* NbO$_4$Ru(100) slab (space group #109): ML-r²SCAN WF 5.71 eV
* AgGa$_4$Sc$_2$(101) slab (space group #139): ML-r²SCAN WF 4.32 eV